R-3m Bi(01-12) on P-3m1 La2O2S(0001); ML-r2SCAN+rVV10 with HSE06 band edges (remark: this method failed a lab check); electron barrier 2.11 eV
cubic LaSb(100)/cubic NaBr(100) Schottky contact, lattice match 3; ML-r2SCAN+rVV10 with HSE06 band edges (remark: this method failed a lab check); electron barrier 1.70 eV
CrSi2-type TaGe₂(101̄0)/hexagonal CuScO₂(101̄0) Schottky contact; ML-r2SCAN+rVV10 with HSE06 band edges (remark: this method failed a lab check); electron barrier 1.50 eV
cubic Mo₃Ga(111)/hexagonal Ba₄Ta₂O₉(0001) Schottky contact; ML-r2SCAN+rVV10 with HSE06 band edges (remark: this method failed a lab check); electron barrier 1.18 eV
P-6m2 TaN(10-10) on Cm B4C(010); ML-r2SCAN+rVV10 with HSE06 band edges (remark: this method failed a lab check); electron barrier 2.23 eV
tetragonal TaO₂(100)/trigonal CuScS₂(112̄0) Schottky contact; ML-r2SCAN+rVV10 with HSE06 band edges (remark: this method failed a lab check); electron barrier 0.60 eV
Fm-3m Ni(111) on P-3m1 HfSe2(0001), fit 2; ML-r2SCAN+rVV10 with HSE06 band edges (remark: this method failed a lab check); electron barrier 0.17 eV
P6/mmm HfB2(0001) on C2/m Y2Si2O7(110); ML-r2SCAN+rVV10 with HSE06 band edges (remark: this method failed a lab check); electron barrier 1.40 eV
hexagonal Be(0001)/tetragonal CuAlS₂(103) Schottky contact; ML-r2SCAN+rVV10 with HSE06 band edges (remark: this method failed a lab check); electron barrier 1.71 eV
face-centered cubic Pd(111)/cubic CaO(100) Schottky contact, lattice match 2; ML-r2SCAN+rVV10 with HSE06 band edges (remark: this method failed a lab check); electron barrier 3.09 eV
cubic TaC(100)/cubic ZrOS(100) Schottky contact; ML-r2SCAN+rVV10 with HSE06 band edges (remark: this method failed a lab check); electron barrier 0.97 eV
rhombohedral Bi(011̄5)/tetragonal AgAlS₂(101) Schottky contact; ML-r2SCAN+rVV10 with HSE06 band edges (remark: this method failed a lab check); electron barrier 1.59 eV